* Ca2Be6Zn9Cd3Te20 (P-1), Li on Cd's site: ML-r2SCAN+rVV10 with HSE06 band edges (remark: further charges may be stable) acceptor ionization energy (-/0) 0.11 eV
* rhombohedral SrZr4(AsO4)6 (R-3), N_O defect: ML-r2SCAN with HSE06 band edges (remark: further charges may be stable) acceptor ionization energy (-/0) 2.84 eV
* SiAs2 (Pbam), Ge on As's site: ML-DD-RSH-CAM (remark: further charges may be stable) acceptor ionization energy (-/0) 0.53 eV
* monoclinic Ag2P3 (C2/m), Se_P defect: ML-r2SCAN with HSE06 band edges (remark: further charges may be stable) acceptor ionization energy (-/0) 0.96 eV